A fitted model's guesses for materials that may not exist (not calculations)

Within ML-r²SCAN, Ca₂Pt₄Al₃ (Cmce, #64) is found to have an interband contribution to ε_2 at 3 eV of 9.4.
GeO₂F (P3m1, #156) was studied in ML-r2SCAN shifted to the HSE06 gap + SOC, where its direct optical absorption coefficient α at λ = 589 nm equals 0.0 per μm.
Tb₆Al₁₈Si₈Ge₄IrAu₂ (Pmm2, #25) was studied in ML-r²SCAN, where its B/G equals 1.60.
Within ML-r²SCAN, CoRbSbSe3 (Cmcm) is found to have a V/N of 28.1 Å3/atom.